48.3BaO·24.2Al₂O₃·10.1B₂O₃·17.4TiO₂ glass | ML-r2SCAN+rVV10 (remark: a learned potential made the glass) | E_form: -3.17 eV per atom
Ge₂₀Te₅₆S₂₄ glass | ML-r2SCAN+rVV10 (remark: a learned potential made the glass) | E_form: -0.04 eV per atom
78Bi₂O₃·22Ga₂O₃ glass | ML-r2SCAN+rVV10 (remark: a learned potential made the glass) | E_form: -1.42 eV per atom
48.1Bi₂O₃·51.9TeO₂ glass | ML-r2SCAN+rVV10 (remark: a learned potential made the glass) | E_form: -1.26 eV per atom
Nb₃₀P₃₃C₃₇ glass (ρ = 3.372 g/cm³) | ML-r2SCAN+rVV10 (remark: a learned potential made the glass) | E_form: 0.11 eV per atom
amorphous Mg48Ga32Ge20 oxide | ML-r2SCAN+rVV10 (remark: a learned potential made the glass) | E_form: -2.34 eV per atom
25Bi₂O₃·48.8ZrO₂·26.2TiO₂ glass | ML-r2SCAN+rVV10 (remark: a learned potential made the glass) | E_form: -2.75 eV per atom
Sb₆₇Se₃₃ glass | ML-r2SCAN+rVV10 (remark: a learned potential made the glass) | E_form: -0.02 eV per atom
non-crystalline Ta₄₆Ca₃₅La₁₂P₇ | ML-r2SCAN (remark: a learned potential made the glass) | E_form: 0.13 eV per atom
55.7PbO·19.7ZnO·9.3Nb₂O₅·15.3TeO₂ glass | ML-r2SCAN+rVV10 (remark: a learned potential made the glass) | E_form: -1.70 eV per atom
63.8ZrO₂·17SiO₂·12.8HfO₂·6.4Y₂O₃ glass | ML-r2SCAN+rVV10 (remark: a learned potential made the glass) | E_form: -3.59 eV per atom
amorphous N51Al45Y4 oxynitride with 30% N | ML-r2SCAN+rVV10 (remark: a learned potential made the glass) | E_form: -1.85 eV per atom
amorphous Fe46Zr36Al18 oxide | ML-r2SCAN+rVV10 (remark: a learned potential made the glass) | E_form: -2.97 eV per atom
amorphous Y61Nb39 oxide | ML-r2SCAN+rVV10 (remark: a learned potential made the glass) | E_form: -3.49 eV per atom
87La₂O₃·13K₂O glass | ML-r2SCAN+rVV10 (remark: a learned potential made the glass) | E_form: -3.49 eV per atom
Si₁₁Se₃₂S₅₇ glass | ML-r2SCAN+rVV10 (remark: a learned potential made the glass) | E_form: -0.12 eV per atom
Zr₇₇Ti₁₁N₁₂ glass | ML-r2SCAN (remark: a learned potential made the glass) | E_form: -0.31 eV per atom
66.7TeO₂·33.3Bi₂O₃ glass | ML-r2SCAN+rVV10 (remark: a learned potential made the glass) | E_form: -1.23 eV per atom
67.1TiO₂·15.8Ta₂O₅·10.8Nb₂O₅·6.3ZrO₂ glass | ML-r2SCAN+rVV10 (remark: a learned potential made the glass) | E_form: -3.16 eV per atom
non-crystalline Co₅₄Al₂₀Zr₁₅Ga₁₁ | ML-r2SCAN (remark: a learned potential made the glass) | E_form: -0.18 eV per atom
30.1Bi₂O₃·52.9GeO₂·16.9Nb₂O₅ glass | ML-r2SCAN+rVV10 (remark: a learned potential made the glass) | E_form: -1.90 eV per atom
51.7TeO₂·33.3GeO₂·9.2Nb₂O₅·5.7Al₂O₃ glass | ML-r2SCAN+rVV10 (remark: a learned potential made the glass) | E_form: -1.76 eV per atom
amorphous B48Si28P24 oxide | ML-r2SCAN+rVV10 (remark: a learned potential made the glass) | E_form: -2.57 eV per atom
Zr₅₆Si₄₄ glass (ρ = 2.506 g/cm³) | ML-r2SCAN+rVV10 (remark: a learned potential made the glass) | E_form: -0.53 eV per atom
amorphous Si49Zr32Hf19 oxynitride with 50% N | ML-r2SCAN+rVV10 (remark: a learned potential made the glass) | E_form: -2.30 eV per atom
amorphous C92Zr8 at 2.375 g/cm³ | ML-r2SCAN+rVV10 (remark: a learned potential made the glass) | E_form: 0.44 eV per atom
Al₀.₈₁Y₀.₁₉O₀.₅₈₆N₀.₆₁ glass | ML-r2SCAN+rVV10 (remark: a learned potential made the glass) | E_form: -2.33 eV per atom
57.5Nb₂O₅·42.5TiO₂ glass | ML-r2SCAN+rVV10 (remark: a learned potential made the glass) | E_form: -2.95 eV per atom
88.3HfO₂·6.1Ta₂O₅·5.6Y₂O₃ glass | ML-r2SCAN+rVV10 (remark: a learned potential made the glass) | E_form: -3.68 eV per atom
amorphous Zn63W22As11Sn4 oxide | ML-r2SCAN+rVV10 (remark: a learned potential made the glass) | E_form: -1.83 eV per atom
98GeO₂·2Na₂O glass | ML-r2SCAN+rVV10 (remark: a learned potential made the glass) | E_form: -1.72 eV per atom
52.7ZnO·15In₂O₃·27.5SnO₂·4.8Al₂O₃ glass | ML-r2SCAN+rVV10 (remark: a learned potential made the glass) | E_form: -1.81 eV per atom